# Predictions of a model fitted to DFT for possibly hypothetical materials

monolayer MoSi2N4 on Pt(110)
functional: ML-r2SCAN+rVV10
unrelaxed work of separation W_sep: 0.72 J/m²

Sc₅MoRu₃W (Pmma)
functional: ML-r²SCAN
rigidity modulus: 52 GPa

Si0.15625Ge0.84375/In0.625Al0.125Ga0.25P on Al0.25Ga0.75As(001)
functional: ML-HSE06 with spin–orbit coupling
remark: this method failed a lab check
CBM of the second layer relative to the first layer: 0.13 eV

Sr₅Ta₃Al₂N₆ (Cmce)
functional: ML-r²SCAN
rigidity modulus: 45.1 GPa

Sr₇GePb₇Se₇O₈ (P-1)
functional: ML-r2SCAN and r2SCAN+rVV10
ε(0): 30.4

CdGeAsP (Cc), S on P's site
functional: ML-DD-RSH-CAM
remark: further charges may be stable
trap level Et − Ev (1+/0): 1.05 eV

amorphous B63N37 oxynitride with 25% N
functional: ML-r2SCAN+rVV10
remark: a learned potential made the glass
E: 56 GPa

Sc₃AlO₆(0001) slab (R-3), from the bulk band edges
functional: ML-HSE06
VBM depth below vacuum: 6.49 eV

ZrSiTe/1L WSSe (Se side down) junction
functional: ML-r2SCAN+rVV10
unrelaxed work of separation W_sep: 0.29 J/m²

film of TiAl₃(112) on InGaAs₂(100) [zincblende (110)]
functional: ML-r2SCAN+rVV10
remark: this method failed a lab check
work of separation: 1.51 J/m²

WSeO4 (C2/c)
functional: ML-r²SCAN
estimated bandgap: 0.69 eV

NiRhZn(130) slab (Cmcm)
functional: ML-r²SCAN
work function: 4.71 eV

amorphous Si64Al26Ge10 oxide
functional: ML-r2SCAN+rVV10
remark: a learned potential made the glass
density ρ: 2.51 g/cm³

K₂S(111)/CuGaS₂(110) heterostructure
functional: ML-r2SCAN+rVV10 with HSE06 band edges
VBM of the film relative to the substrate: 0.75 eV

Sr4ZrMo3O12 (I4mm)
functional: ML-r²SCAN
isotope-pure κph at T = 300 K, averaged over directions (BTE, r2SCAN): 4.0 W m⁻¹ K⁻¹

AlKF₄ (C2/c), Fᵢ center
functional: ML-r2SCAN with HSE06 band edges
remark: further charges may be stable
trap level Et − Ev (0/1−): 3.27 eV

amorphous SiO₂-HfO₂-Nb₂O₅ (molar ratio 49.1:36.6:14.3)
functional: ML-r²SCAN
remark: a learned potential made the glass
low-frequency dielectric constant: 10.0

amorphous Se₅₆Si₂₆Ga₁₈
functional: ML-r2SCAN+D3
remark: a learned potential made the glass
estimated band gap Eg excluding band-tail states: 2.00 eV

SmAgUO₅ (P2₁/c), Cl_O center
functional: ML-DD-RSH-CAM
remark: further charges may be stable; 4f levels left out
trap level Et − Ev (1+/0): 1.77 eV

Cu₂Mn₃Fe(PO₄)₆ (P1)
functional: ML-r2SCAN+U
average electron effective mass: 4.6 m_0

film of In(110) on WC(10-10)
functional: ML-r2SCAN+rVV10
remark: this method failed a lab check
work of separation: 2.09 J/m²

Ba2TeS4 (P21/m)
functional: ML-r2SCAN+rVV10
average electron effective mass: 0.64 m_0

Mn3RuI8 (P63mc)
functional: ML-r²SCAN
r2SCAN high-frequency relative permittivity: 5.51

C8H9BrO2S (Cc)
functional: ML-r2SCAN+rVV10
E_form: -0.18 eV atom⁻¹